Estimates, from a fitted model

For each compound: ML-estimated lattice constant a [ångströms]; ML-estimated melting point [K]; ML-estimated Young modulus [gigapascals]; ML-estimated atomic volume [Å³]; ML-estimated characteristic Debye temperature [K]
cubic Nb<sub>0.75</sub>Zr<sub>0.25</sub> (space group Im-3m) 3.697, 2300, 74, 19.19, 235
hexagonal Ge<sub>2.5</sub>Nb<sub>0.5</sub> (space group P6<sub>3</sub>/mmc) 5.091, 1200, 206, 17.44, 412
Te3Sb (space group Fm-3m) 6.74, 710, 41.8, 32.4, 150
cubic TiInIr (space group F-43m) 6.80, 1700, 128, 18.07, 256
hexagonal NdCrAl<sub>3</sub> (space group P6<sub>3</sub>/mmc) 6.146, 1500, 141, 18.43, 385
rhombohedral ZrNb<sub>3</sub>O<sub>6</sub> (space group R-3) 8.14, 2200, 189, 13.47, 466
hexagonal ScCuSi (space group P6<sub>3</sub>mc) 4.983, 1700, 188, 15.72, 501
cubic LiSr<sub>4</sub>(InN<sub>2</sub>)<sub>3</sub> (space group Im-3m) 6.70, 1500, 131, 16.41, 366
Re0.73Mo0.27C (space group Fm-3m) 4.470, 2700, 545, 10.18, 593
tetragonal Cs<sub>4</sub>Sr<sub>2</sub>PdF<sub>12</sub> (space group I4<sub>1</sub>/amd) 8.57, 1100, 38.2, 20.2, 214
Ni1.44Rh0.56P (space group P-62m) 5.767, 1400, 186, 11.50, 369
hexagonal Mg<sub>0.5</sub>Tb<sub>3</sub>SiTe<sub>0.2</sub>S<sub>6.8</sub> (space group P6<sub>3</sub>) 10.18, 1500, 86, 21.2, 301
La2Au (space group I4/mcm) 7.84, 1200, 45.0, 30.4, 149
rhombohedral CaC<sub>2</sub>O<sub>2</sub>P<sub>2</sub> (space group R3c) 9.67, 910, 51, 15.21, 345
trigonal Zr<sub>0.43</sub>Ti<sub>0.57</sub>Te<sub>2</sub> (space group P-3m1) 3.870, 1400, 48.8, 27.9, 188
MgAlSiH (space group P3m1) 4.064, 920, 80, 16.20, 487